Approximate values: calculated results with some random noise added.

For the (0/2-) charge transition level above the VBM of Sr vacancy in tetragonal SrTiO3 (I4/mcm) (remark: sensitive to the host's soft mode; the perfect host can distort, which the reference lacks; the host may rearrange around v_Sr(0)), approximate DFT-HSE06 yields 0.56 eV.
Question: For Ga substituting for Ge in plane 2 (site 2, 1 Ge and 3 Si neighbors) at the a-Ti₀.₃₃(Si,Ge)0.67/Si₀.₅Ge₀.₅ interface, sample 4, what is the impurity segregation energy from the bulk in approximate r2SCAN (VASP, relaxed)? Answer: about -0.7 eV.
The value we adopt for the approximate DFT-r2SCAN segregation energy from bulk Si₀.₂₅Ge₀.₇₅ of O_i at the Ge/Si₀.₂₅Ge₀.₇₅(001) heterointerface (1.59×10¹⁴ per cm²) (remark: the alloy is an ordered stand-in) is about -0.03 eV.
In the approximate DFT-HSE06 description of P hopping between interstitial positions in ZrSiO₄ (No. 141, zircon-type, charge state -1), the migration energy along [0 0 1] is about 0.5 eV.
Going by approximate PBE0, the E_b (Li_Be⁻ + V_Be⁰ ⇌ (Li_Be-V_Be)⁻, > 0 is attractive) for the V_Be-Li_Be associate in wurtzite BeO (remark: Li_Be–v_Be can rearrange into a lower defect) should be 0.05 eV.
Question: For the Ru(101̄0)/BiOBr monolayer contact, what is the unrelaxed work of separation W_sep in approximate r2SCAN+rVV10? Answer: about 1.1 J m⁻².
The predicted change in electron barrier height (ΔΦ_B,n) for S-doped a-Ti₀.₅₀Si₀.₅₀/Si contact sample 11 (dopant on Si site 1, layer 2, coordination: 1 Ti + 4 Si), using approximate r2SCAN (Ansatz, unrelaxed), is about -0.15 eV.
Within the approximate r2SCAN+rVV10 approximation, the unrelaxed work of separation W_sep for the Au(110)/PdS₂ monolayer contact takes the value 1.00 J m⁻².
In the approximate DFT-HSE06 description of bismuth substituted for nitrogen at the interface of In₀.₂₅Ga₀.₇₅N grown on GaN(0001) (2.85×10¹⁴ per cm²), the impurity transfer energy from bulk GaN to bulk In₀.₂₅Ga₀.₇₅N is about -0.5 eV.
Property: E_b (F_N²⁺ + Fe_Ga⁻ ⇌ (F_N-Fe_Ga)⁺, > 0 is attractive); system: the Fe_Ga-F_N associate in GaN; approximate DFT-r2SCAN value: about 1.51 eV.
For a system consisting of Ca on Al's site next to Ti on Al's site in alpha-Al2O3 (R-3c), the approximate PBE0 (-/2-) charge transition level above the VBM is 7.3 eV.
The energy barrier for migration in at least the [1 0 1̄] direction for P hopping between interstitial positions in ZnTe (charge state -1) (remark: The final single points moved r2SCAN's barrier by -0.15 eV, so it depends on the k-points, or on which electronic state a run finds), according to approximate DFT-HSE06, is about 0.54 eV.
What does approximate DFT-r2SCAN give for the ΔE_m for migration in the (0 0 1) plane of Pt hopping between interstitial positions in SnO (No. 129, tetragonal, charge state 0)? about 0.32 eV.
Note that the approximate DFT-HSE06 metastable (0/-) charge transition level above the VBM for the N_O-Ga_Sn associate in α-SnO is 1.56 eV.
At the approximate DFT-r2SCAN level, the barrier to long-range migration in three dimensions for Br hopping between interstitial positions in GaP (charge state +1) is 0.85 eV.
